Estimates for ideal, clean interfaces

When a fcc Pb(111)/cubic NbRuSb(110) junction is calculated with ML-estimated r2SCAN+rVV10 (remark: this method failed a lab check: work of separation), the work of separation (WoS) is 1.76 J/m². When a monoclinic La₂Si₂O₇(001)/tetragonal MnO₂(101) junction is calculated with ML-estimated r2SCAN+rVV10, the work of separation (WoS) is 1.71 J/m².